Y₂PdFe (Pmn2₁, no. 31); ML-DFT-r2SCAN; average sound velocity 2.26 km/s
YMnGe₃ (I4mm, no. 107); ML-DFT-r2SCAN; average sound velocity 2.35 km/s
Sr₂Ca₂Ga (P6/mmm, no. 191); ML-DFT-r2SCAN; average sound velocity 2.30 km/s
CaLaPt2W (I-4m2); ML-DFT-r2SCAN; average sound velocity 1.96 km/s